Values estimated by a neural network for materials that may not exist.

ML-DFT-r2SCAN run on Ba2PdScO6 in No. 6 finished: maximum plasma frequency = 1.29 eV
ML-DFT-r2SCAN run on Nb3Ta2Au3 in No. 47 finished: maximum plasma frequency = 4.79 eV
ML-DFT-r2SCAN run on AlFe2InN in No. 12 finished: maximum plasma frequency = 2.67 eV
ML-DFT-r2SCAN run on Fe5TiRu6 in No. 12 finished: maximum plasma frequency = 3.20 eV
ML-DFT-r2SCAN run on YCu2Co in No. 194 finished: maximum plasma frequency = 3.50 eV
ML-DFT-r2SCAN run on Ta6CrSi2 in No. 189 finished: maximum plasma frequency = 3.57 eV
ML-DFT-r2SCAN run on FeNi12As3 in No. 123 finished: maximum plasma frequency = 3.25 eV
ML-DFT-r2SCAN run on LaNiAu in No. 12 finished: maximum plasma frequency = 3.89 eV
ML-DFT-r2SCAN run on YPd3Ga4 in No. 123 finished: maximum plasma frequency = 6.86 eV
ML-DFT-r2SCAN run on MgGa4Ru5 in No. 14 finished: maximum plasma frequency = 6.15 eV
ML-DFT-r2SCAN run on Zr3Ag2Zn9 in Immm finished: maximum plasma frequency = 3.87 eV
ML-r2SCAN+rVV10 run on SrLaPb2 in No. 166 finished: maximum plasma frequency = 3.69 eV
ML-DFT-r2SCAN run on PdS in No. 160 finished: maximum plasma frequency = 2.22 eV
ML-DFT-r2SCAN run on Ru3PtAl4 in No. 47 finished: maximum plasma frequency = 6.10 eV
ML-DFT-r2SCAN run on Ta2ZnC in R3m finished: maximum plasma frequency = 2.88 eV
ML-DFT-r2SCAN run on LaIr3PtRh in No. 20 finished: maximum plasma frequency = 4.40 eV
ML-DFT-r2SCAN run on In2Ga5SnGe2 in No. 65 finished: maximum plasma frequency = 7.39 eV
ML-DFT-r2SCAN run on Hf3ZrIrRh in No. 2 finished: maximum plasma frequency = 3.46 eV
ML-DFT-r2SCAN run on Cu3HgS8 in No. 21 finished: maximum plasma frequency = 2.64 eV
ML-DFT-r2SCAN run on Mg2TiAu4 in I4/mmm finished: maximum plasma frequency = 4.54 eV
ML-r2SCAN+rVV10 run on Y4SiPS2 in No. 10 finished: maximum plasma frequency = 4.05 eV
ML-DFT-r2SCAN run on Hf2Zn8Ni3Ge2Au11 in P4/mmm finished: maximum plasma frequency = 5.65 eV
ML-DFT-r2SCAN run on Al16Si2PdPtAu8 in Cm finished: maximum plasma frequency = 5.82 eV
ML-DFT-r2SCAN run on Sc12HfIn3 in P4/mmm finished: maximum plasma frequency = 1.97 eV